# Output of a DFT surrogate for known or invented materials

NiAl(110) on TiO2(001) (brookite structure)
functional: ML-r2SCAN+rVV10 with HSE06 band edges
Φ_Bn: 0.42 eV

Ag(001) on ZnTiO3(0001) (ilmenite structure)
functional: ML-r2SCAN+rVV10 with HSE06 band edges
Φ_Bn: 2.00 eV

Cr(110) coating on orthorhombic perovskite-structured NaTaO3(001)
functional: ML-r2SCAN+rVV10 with HSE06 band edges
Φ_Bn: 0.02 eV

Ti(0001) on Ta2O5(100) (B-type pentoxide structure)
functional: ML-r2SCAN+rVV10 with HSE06 band edges
Φ_Bn: 0.77 eV

Mo(110) on MgO(001) (rock salt structure)
functional: ML-r2SCAN+rVV10 with HSE06 band edges
Φ_Bn: 3.05 eV

Os(0001) coating on rock salt-structured BaO(001)
functional: ML-r2SCAN+rVV10 with HSE06 band edges
Φ_Bn: 1.96 eV

TiAl(101) coating on In2O3(01−12) (corundum type)
functional: ML-r2SCAN+rVV10 with HSE06 band edges
Φ_Bn: -0.66 eV

In(101) on PbO(001) (litharge structure)
functional: ML-r2SCAN+rVV10 with HSE06 band edges
Φ_Bn: 0.74 eV

Ni(111) on InTaO4(010) (wolframite structure)
functional: ML-r2SCAN+rVV10 with HSE06 band edges
Φ_Bn: 1.87 eV

Cu(001) coating on TiO2(001) (anatase type)
functional: ML-r2SCAN+rVV10 with HSE06 band edges
Φ_Bn: 0.16 eV

Ru(0001) coating on scheelite-structured LiYF4(112)
functional: ML-r2SCAN+rVV10 with HSE06 band edges
Φ_Bn: 4.23 eV

Nb(110) coating on orthorhombic perovskite-structured CaTiO3(001)
functional: ML-r2SCAN+rVV10 with HSE06 band edges
Φ_Bn: -0.02 eV

Nb(110) coating on calcite-structured MgCO3(10−14)
functional: ML-r2SCAN+rVV10 with HSE06 band edges
Φ_Bn: 2.14 eV

Pt(001) coating on M′-fergusonite-structured YTaO4(−111)
functional: ML-r2SCAN+rVV10 with HSE06 band edges
Φ_Bn: 2.59 eV

AgMg(110) coating on orthorhombic perovskite-structured LaScO3(100)
functional: ML-r2SCAN+rVV10 with HSE06 band edges
Φ_Bn: 1.85 eV

Y(0001) on La2SiO5(100) (X1 oxyorthosilicate structure)
functional: ML-r2SCAN+rVV10 with HSE06 band edges
Φ_Bn: 1.37 eV

Ta(110) coating on fluorite-structured SrF2(110)
functional: ML-r2SCAN+rVV10 with HSE06 band edges
Φ_Bn: 2.50 eV

Os(0001) coating on molybdite-structured MoO3(100)
functional: ML-r2SCAN+rVV10 with HSE06 band edges
Φ_Bn: 0.40 eV

Ni(001) coating on La-terminated X1 oxyorthosilicate-structured La2SiO5(010)
functional: ML-r2SCAN+rVV10 with HSE06 band edges
Φ_Bn: 2.45 eV

Sn(100) coating on valentinite-structured Sb2O3(100)
functional: ML-r2SCAN+rVV10 with HSE06 band edges
Φ_Bn: 1.25 eV

CuZn(110) on SrO(110) (rock salt structure)
functional: ML-r2SCAN+rVV10 with HSE06 band edges
Φ_Bn: 1.69 eV

Fe(110) coating on Sr-terminated orthorhombic perovskite-structured SrHfO3(010)
functional: ML-r2SCAN+rVV10 with HSE06 band edges
Φ_Bn: 1.94 eV

Bi(0001) coating on β-YF3-structured YF3(001)
functional: ML-r2SCAN+rVV10 with HSE06 band edges
Φ_Bn: 4.44 eV

Sn(100) on MgCO3(10−14) (calcite structure)
functional: ML-r2SCAN+rVV10 with HSE06 band edges
Φ_Bn: 2.70 eV